Sc4Ir2O9 (P-3c1), (0001) surface by ML-r2SCAN -> ionization energy 4.53 eV